Wherever a method is named below, the value is a machine-learned estimate of what it would give, not a calculation or measurement. Some random noise has been added.

According to surrogate HSE06, the complex binding energy (sum of the two neutral formation energies minus that of the neutral pair) for a defect pair in monolayer MoSe2 with the Li adatom next to one F atom adsorbed on the sheet equals 3.0 eV.
At the surrogate r2SCAN+rVV10 level, the relaxed work of separation for Pd(111) on ZnO(10-10) (wurtzite structure) with 4.0 S atoms per square nanometre trapped beneath the film (remark: this method failed a lab check: a work of adhesion's change between two substrates) is about 0.45 J/m².
The surrogate HSE06 data give the total binding energy (fully separated minus clustered, neutral charge states throughout) for a cluster of one Be and three Zn substituted next to a vacancy in Si as 6.9 eV.
The relaxed film-substrate work of separation that surrogate r2SCAN assigns to an interface holding an amount of Zr equivalent to 0.44 ML between Ir(111) and Al-ended Ti3AlC2(0001) (312 MAX structure) (remark: not checked against measurements) is 2.49 J/m².
Surrogate r2SCAN | the Ti interstitial at an interface site in the Rh/Ge(001) stack (remark: an idealized interface) | bulk-to-interface segregation energy | -3.1 eV
